Surrogate-model predictions

Fm-3m Ba2MgWO6(100) on Pm-3m KZnF3(100) | surrogate r²SCAN+rVV10 | separation work 2.1 J/m2
tetragonal ZrH2(112)/trigonal Ti2O(01-11) junction | surrogate r²SCAN+rVV10 | separation work 2.2 J/m2
rhombohedral RbSmSe2(10-11)/cubic LiBr(100) junction | surrogate r²SCAN+rVV10 | separation work 0.2 J/m2
Im-3m W(100) on Pm-3m LaCd(100) | surrogate r²SCAN+rVV10 | separation work 2.8 J/m2
hexagonal Hf5Si3(10-10)/tetragonal BiOF(001) junction | surrogate r²SCAN+rVV10 (remark: this method failed a lab check: work of separation) | separation work 2.3 J/m2
P42/mnm MgSb2O6(001) on P213 RuSi(100) | surrogate r²SCAN+rVV10 | separation work 3.6 J/m2
fcc Au(100)/orthorhombic Y3Ge5(001) junction | surrogate r²SCAN+rVV10 | separation work 2.5 J/m2
C49 ZrSi2(010)/orthorhombic CaAg(111) junction | surrogate r²SCAN+rVV10 | separation work 2.1 J/m2
cubic Laves phase PrPt2(100)/D022 NbGa3(101) junction | surrogate r²SCAN+rVV10 | separation work 3.1 J/m2
cubic LaPd3(110)/β-PbF2(111) junction | surrogate r²SCAN+rVV10 (remark: this method failed a lab check: work of separation) | separation work 1.5 J/m2
hexagonal SrCuAs(0001)/trigonal MgO2H2(0001) junction | surrogate r²SCAN+rVV10 | separation work 0.8 J/m2
cubic PtAl(111)/orthorhombic Ca3GeO(011) junction | surrogate r²SCAN+rVV10 (remark: this method failed a lab check: work of separation) | separation work 2.9 J/m2